Predictions of a model fitted to DFT (not simulated directly)

HgIn₂Ga₂Cl₆ (space group P-1); ML-r²SCAN+rVV10 shifted to the HSE06 gap; estimated onset–gap separation (E_onset − E_gap): 0.206 eV
CsNa₂O(OH) (space group I4mm); ML-r²SCAN shifted to the HSE06 gap; estimated onset–gap separation (E_onset − E_gap): 0.203 eV
C₄H₈N₂O₂S (space group P-1); ML-r²SCAN+rVV10 shifted to the HSE06 gap; estimated onset–gap separation (E_onset − E_gap): 0.070 eV
Gd₂Y₂TeO₅ (space group P4/m); ML-r²SCAN shifted to the HSE06 gap; estimated onset–gap separation (E_onset − E_gap): 0.438 eV
Sr2Ga2SiO7 (space group P21); ML-r²SCAN shifted to the HSE06 gap; estimated onset–gap separation (E_onset − E_gap): 0.263 eV
RbBe₂P₃O₁₀ (space group C2/c); ML-r²SCAN shifted to the HSE06 gap; estimated onset–gap separation (E_onset − E_gap): 0.986 eV
Rb₃Ce₂USe₆ (space group C2/m); ML-r²SCAN+rVV10 shifted to the HSE06 gap; estimated onset–gap separation (E_onset − E_gap): 0.017 eV
CsLaIn₄I₈ (space group P1); ML-r²SCAN+rVV10 shifted to the HSE06 gap; estimated onset–gap separation (E_onset − E_gap): 0.186 eV